HHfITe [R3m, No. 160] / ML-HSE06 / predicted smallest direct band-gap energy Eg,dir: 2.49 eV
Ba5SrO6 [C2/m] / ML-r2SCAN+rVV10 and r2SCAN / total infrared intensity: 8704 km/mol
C20H10La2O18 [P-1, No. 2] / ML-r2SCAN / elastic stiffness C12: 32 GPa
Pmmn RuB2(100) on Pm-3m ZrRh3(111) / ML-r2SCAN+rVV10 / contact potential difference: 0.63 eV
Ag14In3Pt8Ru3 [Pm, No. 6] / ML-r2SCAN / cohesion energy calculated with SO coupling: 3.89 eV atom⁻¹
La3Zn2Ge4 [C2/m] / ML-r2SCAN / optical reflectivity R at 450 nm: 46.5 %
LaMn2O2(PO4) [Pnma] / ML-r2SCAN+U / phonon contribution to the Helmholtz free energy (T = 100 K): 70.9 meV per atom
AlK4Zn [P4/mmm, No. 123] / ML-r2SCAN / volume per atom: 43.1 Å^3/atom
NaAlS2O8 [C2/c] / ML-r2SCAN shifted to the HSE06 gap / Abbe coefficient: 93
Mg3O8Rh3 [C2/m, No. 12], 300 K / ML-r2SCAN+U / κL,c: 26.0 W/(m·K)
RbClO3 (rubidium chlorate) [R3m, No. 160] / ML-r2SCAN / largest shear piezoelectric strain coefficient: 17.7 pC/N
Cr2In2MoO17V2W2 [Fmm2, No. 42] / ML-r2SCAN+U / θD: 544 K
Nb4Sn [C2/m, No. 12] / ML-r2SCAN / optical reflectivity R at 650 nm: 58.4 %
Y4PtGe [P-6m2] / ML-r2SCAN / daylight transmittance of a 10 nm film: 33.3 %
Fe4Ni4Rh4Ti3V [I4/mmm, No. 139] / ML-r2SCAN / elastic stiffness C44: 115.2 GPa
Ho3PS3 [C2/c, No. 15] / ML-r2SCAN / hole density-of-states effective mass: 0.90 m_e